Estimated by a model fitted to DFT

## bcc W(110) deposited on cubic RbAu(100)
ML-estimated r2SCAN+rVV10 results
remark: this method failed a lab check: work of separation
work of separation: 1.63 J/m²

## P63/mmc AuSn(10-11) on P-3m1 BaMg2Sb2(0001)
ML-estimated r2SCAN+rVV10 results
remark: this method failed a lab check: work of separation
work of separation: 1.17 J/m²

## orthorhombic V₃B₄(112) deposited on cubic Fe(110)
ML-estimated r2SCAN+rVV10 results
work of separation: 4.73 J/m²

## cubic GaSb(100) deposited on hexagonal Na₃As(0001)
ML-estimated r2SCAN+rVV10 results
work of separation: 0.94 J/m²

## Si₃N₄(101̄0) (α-silicon nitride structure) with a Fe(110) overlayer
ML-estimated r2SCAN+rVV10 results
remark: this method failed its lab check
work of separation: 2.72 J/m²

## B2 HoMg(100) deposited on hexagonal MnAs(101̄0)
ML-estimated r2SCAN+rVV10 results
work of separation: 2.67 J/m²

## LaScO₃(001) (orthorhombic perovskite structure) with a CoAl(110) overlayer
ML-estimated r2SCAN+rVV10 results
remark: this method failed a lab check: a work of adhesion's change between two substrates
work of separation: 1.56 J/m²

## fcc Au(110) deposited on tetragonal Ta₅Si₃(110)
ML-estimated r2SCAN+rVV10 results
work of separation: 3.84 J/m²